Surrogate-model predictions

I4/m Nb4N5(100) on Fm-3m Cu(111) / estimated r²SCAN+rVV10 / work of separation: 2.1 J/m2
cubic TbZn (100)/cubic CaO (100) stack / estimated r²SCAN+rVV10 (remark: this method failed a lab check: work of separation) / work of separation: 1.7 J/m2